However they are worded, all statements below give machine-learned estimates of the named method's results, not calculations or measurements. Some random noise has been added.

For the film-substrate work of separation (including relaxation, with the impurity remaining on the surface where it is more stable) of Sn(100) on W-ended WC(0001) (tungsten carbide structure) with N at 10.8 atoms per nm² between them (remark: this method has passed no lab check, and failed one on pairs that react), ML-estimated r2SCAN+rVV10 yields 1.4 J/m².
With exchange and correlation described by ML-estimated r2SCAN, the segregation energy (best interface site versus semiconductor bulk, negative values favour pile-up) for the BaGe/Si(001) interface with the Al_Si substitutional defect (remark: an idealized interface) is -0.9 eV.
Turning to Ir(111) on B-ended aluminium diboride-type VB2(0001) with 2/3 ML of Mg where the two meet (remark: this method has passed no lab check, and failed one on pairs that react), the ML-estimated r2SCAN+rVV10 work of separation amounts to about 4.18 J/m2.
The relaxed separation energy per unit area obtained with ML-estimated r2SCAN+rVV10 for the Au(001)-on-lithium niobate-type LiTaO3(10-10) interface carrying an amount of Cr equivalent to 0.41 ML (remark: this method failed a lab check: a work of adhesion's change between two substrates) is 1.1 J/m².
Our ML-estimated r2SCAN estimate of the interface segregation energy (referenced to the dopant inside the semiconductor, negative if the best interface site attracts it) for the B_i defect at the interface between amorphous Sc0.9Hf0.1O1.55 and Si(001) (remark: an idealized interface; a learned potential made the glass) is -3.4 eV.
In the case of Ir(111)/antifluorite-type Na2O(111) with 11.5 atoms of O per square nanometre between film and substrate (remark: not checked against measurements), the relaxed work of separation (cost per unit area of detaching the film, with the impurity on the more favourable face) from ML-estimated r2SCAN is 0.9 J/m2.
For reference, the ML-estimated HSE06 trap binding energy (last interstitial only, all species neutral, positive if trapped) for a single Hf interstitial held at a complex of one vacancy and two Te on adjoining lattice sites in Si (Fd-3m) is about 2.22 eV.
